Machine-learning estimates, not calculations

| Crystal | Space group | Case | Functional | Remark | Result |
|---|---|---|---|---|---|
| 4H-SiC | - | Se_Si substitutional defect in the first coordination shell of an empty C lattice site | estimated HSE06 | - | binding energy for all-neutral constituents 3.7 eV |
| monoclinic HfO2 | P21/c | B_Hf-Li_i complex | ML-estimated HSE06 | - | association energy for B_Hf(-2) + Li_i(+1) → B_Hf–Li_i(-1) 1.9 eV |
| theta-Al2O3 | C2/m | Ag_Al-Zn_Al complex | surrogate HSE06 | - | binding energy with the Fermi level at mid-gap -0.92 eV |
| monoclinic ZrO2 | - | Ge at a Zr site beside a Ba_Zr substitution | ML-predicted HSE06 | shallow levels aren't counted | +1/0 level, VBM-referenced 0.65 eV |